Estimates for ideal, clean interfaces

Within ML-r2SCAN+rVV10, P6<sub>3</sub>/mmc Co (0001)/P4<sub>2</sub>/mnm CoGa<sub>3</sub> (100) is found to have a work of interfacial separation of 3.09 J m⁻².